# Predictions of a model fitted to DFT for possibly hypothetical materials (not first-principles results)

| formula | space group | theory | highest LO phonon frequency at Γ [cm-1] |
|---|---|---|---|
| Cs2CoCO4 | I-42m | ML-r2SCAN+U | 1431 |
| rubidium hydride | Fm-3m, #225 | ML-r2SCAN | 745 |
| SrThAsF11 | Fm-3m | ML-r2SCAN | 707 |
| VAs2O7 | P21, #4 | ML-r2SCAN+U | 985 |
| zinc germanate | Pnma, #62 | ML-r2SCAN | 839 |
| Ca2ThSnSi2O10 | P-1, #2 | ML-r2SCAN | 1037 |
| Ba2Ag2SSeF2 | P4mm, #99 | ML-r2SCAN | 335 |
| ZnCuRuO4 | I4/mmm, #139 | ML-r2SCAN+U | 684 |
| Ca14Nb2Mo7O40 | P4mm | ML-r2SCAN | 932 |
| AuHfF7 | Imma, #74 | ML-r2SCAN | 709 |
| Ba2Cu2ZnO2Se2 | I4/mmm, #139 | ML-r2SCAN | 468 |
| Cu2CdO3 | Pmmn, #59 | ML-r2SCAN+U | 607 |
| AgZn2GaSe4 | I-42m, #121 | ML-r2SCAN | 261 |
| KAgThSe3 | Cmcm, #63 | ML-r2SCAN+rVV10 | 207 |
| Cu2Si2O5 | Aea2, #41 | ML-r2SCAN+U | 1201 |
| CdZn2CrN4 | I-4 | ML-r2SCAN | 825 |
| CsZn4AsP2 | R-3m, #166 | ML-r2SCAN | 329 |
| Li3F8 | P21/c, #14 | ML-r2SCAN | 691 |
| Sr3Te2O9 | R-3c | ML-r2SCAN | 770 |
| gallium orthophosphate | Pnma, #62 | ML-r2SCAN | 1240 |
| PdNb2O7 | P-1 | ML-r2SCAN | 912 |
| K3AlS3 | C2/m, #12 | ML-r2SCAN+rVV10 | 501 |
| InPO4 | Cmcm | ML-r2SCAN | 1207 |
| MgBeSe2 | P-4m2, #115 | ML-r2SCAN+rVV10 | 505 |